Machine-learning estimates for real and hypothetical materials (not simulated directly)

- non-crystalline Mg–Al–Ti–O (25.8 at.% Mg, 15.6 at.% Al, 3.1 at.% Ti and 55.5 at.% O): ML-HSE06 (remark: a learned potential made the glass) predicted gap with tail states 4.64 eV
- ZnAl6SiP8 (Imm2), at 300 K: ML-r²SCAN isotopically pure lattice thermal conductivity 37 W/(m K)